Crystal, Space group, Method, C44 [GPa]
monoclinic AcMnCu5Au7, Cm, ML-r2SCAN meta-GGA, 33.6
tetragonal Sc4RhZn3, P4/mmm, ML-r2SCAN meta-GGA, 66.1